Machine-learning estimates, not calculations

- garnet Y3Al5O12 in No. 230, diffusion of interstitial Fe, +2 charge state: ML-estimated hybrid DFT (HSE06) migration barrier 0.81 eV
- bromellite (BeO), Hf–Ga defect pair (Hf_Be–Ga_O): surrogate hybrid DFT (HSE06) binding energy Eb for (Ga_O-Hf_Be)^5+ from Ga_O^3+ + Hf_Be^2+ (positive = bound) -1.82 eV
- rhombohedral LaAlO3 in No. 167, diffusion of interstitial In, +3 charge state: ML-predicted DFT (r2SCAN) migration barrier 1.27 eV
- diamond cubic Si in Fd-3m, interstitial C next to interstitial Na: ML-predicted hybrid DFT (HSE06) (remark: shallow levels aren't counted) E_CBM - E(0/-) 0.05 eV
- HfO2 in No. 29, O–Te defect pair (O_i–Te_O): estimated hybrid DFT (HSE06) binding energy Eb for (Te_O-O_i)^2+ from Te_O^2+ + O_i^0 (positive = bound) 2.18 eV
- 3C-SiC in No. 216, diffusion of interstitial In, +1 charge state: ML-estimated DFT (r2SCAN) migration barrier 1.73 eV
- zinc-blende AlAs, Cr–Mn defect pair (Cr_i–Mn_Al): estimated hybrid DFT (HSE06) binding energy Eb for EF at the VBM (positive = bound) 0.26 eV
- ordered ferroelectric Hf0.5Zr0.5O2 in No. 7, diffusion of interstitial Au, +1 charge state: ML-hybrid DFT (HSE06) migration barrier 1.28 eV